formula  symmetry  case  method  remark  result
trigonal Sr7Sb9RuPt2C8  P-3  -  ML-DFT-r2SCAN  -  ħω_p 2.61 eV
ML Bi2Se3 contacted by Zr(0001)  -  -  ML-r2SCAN+rVV10 with HSE06 band edges  this method failed a lab check  electron Schottky barrier -0.47 eV
monoclinic Tl2O3  P2_1/m  neutral Tl vacancy (V_Tl), at the Tl-rich extreme  ML-r2SCAN+rVV10  -  E_form 4.71 eV
YSi(111) deposited on SrTe(100)  -  -  ML-r2SCAN+rVV10 with HSE06 band edges  this method failed a lab check  electron Schottky barrier 0.64 eV
HfNi2Ga/GaSb(100) contact  -  -  ML-r2SCAN with HSE06 band edges  this method failed a lab check  electron Schottky barrier 0.30 eV
rhombohedral LaB2C  R-3m  (0001) slab  an ML model of the study of adsorption in HSE06 (starting from r2SCAN's structures)  -  O adsorption energy (HSE06) -2.02 eV
LaSn3(110)/Sr3GaN3(0001) junction  -  -  ML-r2SCAN+rVV10  this method failed a lab check  separation work 1.19 J m-2
orthorhombic Ca2MnAs2  Cmc2_1  Ca vacancy (V_Ca)  ML-DD-RSH-CAM  further charges may be stable  acceptor ionization energy (-1/0) 0.23 eV
Rh2P/InAlP2(001) contact  -  -  ML-DFT-r2SCAN  -  interfacial energy σ 0.87 J m-2
trigonal NbAlN  P3m1  -  ML-DFT-r2SCAN  -  E_form -0.88 eV per atom
interface between Bi(0001) and W2C(101)  -  -  ML-r2SCAN+rVV10  this method failed a lab check  ideal work of separation (W_sep) 1.67 J m-2
Pd(111) deposited on CaMg2Bi2(0001)  -  -  ML-r2SCAN+rVV10 with HSE06 band edges  this method failed a lab check  electron Schottky barrier 0.59 eV
AgTaO3/Sr0.5Ba0.5TiO3 grown on KSbO3(001)  -  -  an ML model of a dielectric-dependent hybrid + spin-orbit coupling  this method failed a lab check  CBO (Ba0.5Sr0.5TiO3 − AgTaO3) -0.26 eV
LaH2 on Ge(111)  -  -  ML-DFT-r2SCAN  -  interfacial energy σ -0.29 J m-2
tetragonal Zn7Ni7Pt2  P4/mmm  -  ML-DFT-r2SCAN  -  compression modulus 178 GPa
Ag2MnCl4  I-42m  -  ML-r2SCAN+rVV10  -  effective mass of holes 2.91 m_e
Sr2NiWO6  C2/m  neutral O vacancy, O-rich  ML-r2SCAN+U  -  E_form 5.75 eV
monoclinic Nd11As12Se11  Pm  -  ML-DFT-r2SCAN  -  ħω_p 2.85 eV
Cr3Si on F-terminated diamond(001)  -  -  ML-DFT-r2SCAN  -  interfacial energy σ -1.25 J m-2
amorphous Hf48N52 at 2.735 g/cm³  -  -  ML-r2SCAN+rVV10  a learned potential made the glass  energy of formation -1.79 eV per atom
Fm-3m NbN(100) on Pmmn RuB2(110), fit 3  -  -  ML-r2SCAN+rVV10  this method failed a lab check  separation work 2.56 J m-2
amorphous SiO2/HfO2 interface modified by an oxide layer of 75 at.% Ra and 25 at.% Ce on a cation basis  -  -  ML-DFT-r2SCAN  a learned potential made the glass; this method failed a lab check; the HfO2 is largely crystalline  threshold voltage shift -0.909 V
non-crystalline Si0.51La0.49O1.068N0.458  -  -  ML-DFT-r2SCAN  a learned potential made the glass  estimated band gap including tail states 3.23 eV
AlSb0.375As0.625/AlSb grown on GaAs0.9375Sb0.0625(110)  -  -  ML-HSE06 + spin-orbit coupling  this method failed a lab check  CBO (AlSb − AlAs0.625Sb0.375) -0.09 eV